crystal  symmetry  case  theory  remark  result
monocalcium aluminate  P2$_{1}$/m  (0 0 1) facet  ML-r2SCAN meta-GGA  -  VBM depth below vacuum 3.37 eV
Na$_{2}$Ti$_{3}$Ag$_{4}$O$_{9}$  Cmc2$_{1}$  -  ML-r2SCAN meta-GGA  -  lattice contribution to the thermal conductivity at 300 K (directional average, single isotope per element, r2SCAN + BTE) 1.23 W/mK
Mg$_{3}$TeO$_{2}$  Immm  oxygen vacancy  ML-DD-RSH-CAM  further charges may be stable  charge-state transition level (+1/0) referenced to the VBM 1.51 eV
Zr$_{8}$Ge$_{2}$C$_{7}$  P$\bar{3}$m1  -  ML-r2SCAN meta-GGA  -  G 135 GPa
amorphous Te51Si39Ga10 oxide  -  -  ML-r2SCAN meta-GGA  a learned potential made the glass  ε$_{s}$ 11.0
RhTi$_{3}$Te$_{5}$  P6$_{3}$mc  -  ML-r²SCAN+rVV10  -  intraband plasma frequency 1.64 eV
C$_{24}$H$_{24}$PtBr$_{6}$O$_{8}$S$_{2}$  P$\bar{1}$  -  ML-r²SCAN+rVV10  -  hole eff. mass 8.3 m₀
K$_{9}$Mn$_{4}$AlHg$_{3}$Pd$_{25}$  P2$_{1}$/m  -  ML-r2SCAN meta-GGA  -  intraband plasma frequency 2.13 eV